Surrogate-model predictions for possibly hypothetical materials (not calculations).

With ML-r2SCAN meta-GGA, we obtain for Ca4MgS5 (I4/m) (at 300 K) an isotopically pure lattice thermal conductivity of 7.8 W/m-K. Calculations on CuLiP2Sr2 (P-6m2) (at 300 K) with ML-r2SCAN meta-GGA yield an isotopically pure lattice thermal conductivity of 3.9 W/m-K. Calculations on MoNa2Nb2S6 (R32) with ML-r2SCAN+rVV10 yield a lattice contribution to the thermal conductivity at 300 K (directional average, single isotope per element, r2SCAN + BTE) of 10.2 W/m-K. With ML-r2SCAN+rVV10, we obtain for InNa2S4Sc (R-3m) a lattice contribution to the thermal conductivity at 300 K (directional average, single isotope per element, r2SCAN + BTE) of 3.2 W/m-K. With ML-r2SCAN meta-GGA, we obtain for ordered Al0.25Ga0.75N (Cm) (at 300 K) an isotopically pure lattice thermal conductivity of 153 W/m-K. With ML-r2SCAN+rVV10, we obtain for S3Si4 (Pnnm) a lattice contribution to the thermal conductivity at 300 K (directional average, single isotope per element, r2SCAN + BTE) of 8.9 W/m-K. With ML-r2SCAN meta-GGA, we obtain for GeTeO4 (P21/m) (temperature: 300) a lattice contribution to the thermal conductivity at 300 K (directional average, single isotope per element, r2SCAN + BTE) of 4.9 W/m-K. With ML-r2SCAN+D4, we obtain for Cu2Pb6S7 (R-3) a lattice contribution to the thermal conductivity at 300 K (directional average, single isotope per element, r2SCAN + BTE) of 0.70 W/m-K. Calculations on BaTe4Y2 (Cccm) with ML-r2SCAN meta-GGA yield a lattice contribution to the thermal conductivity at 300 K (directional average, single isotope per element, r2SCAN + BTE) of 1.59 W/m-K. Calculations on AgBaScSe3 (P2_1/m) (at 300 K) with ML-r2SCAN meta-GGA yield an isotopically pure lattice thermal conductivity of 1.37 W/m-K. Calculations on BaO6PtTe (P4_2nm) (at 300 K) with ML-r2SCAN meta-GGA yield an isotopically pure lattice thermal conductivity of 5.8 W/m-K. Calculations on Al20Gd11O48Sc (F222) with ML-r2SCAN+rVV10 yield a lattice contribution to the thermal conductivity at 300 K (directional average, single isotope per element, r2SCAN + BTE) of 8.1 W/m-K. With ML-r2SCAN+rVV10, we obtain for NdTe2Tl (R-3m) (at 300 K) an isotopically pure lattice thermal conductivity of 1.25 W/m-K. With ML-r2SCAN+rVV10, we obtain for ordered Na2Se0.5S0.5 (P4/mmm) (temperature: 300) a lattice contribution to the thermal conductivity at 300 K (directional average, single isotope per element, r2SCAN + BTE) of 3.8 W/m-K. With ML-r2SCAN meta-GGA, we obtain for KY3Sn3O2F12 (Fm-3m) (at 300 K) an isotopically pure lattice thermal conductivity of 1.15 W/m-K. With ML-r2SCAN+U, we obtain for CrF2NiO8P2Sc (Cc) (at 300 K) an isotopically pure lattice thermal conductivity of 4.7 W/m-K.